Surrogate-model predictions

Calculations on a nearest-neighbor pair of an extra, interstitial Na atom and La substituting for Hf in monoclinic HfO2 (P21/c) with surrogate HSE06 yield an energy lowering upon pairing, La_Hf(-1) + Na_i(-1) → La_Hf–Na_i(-2) of 0.12 eV.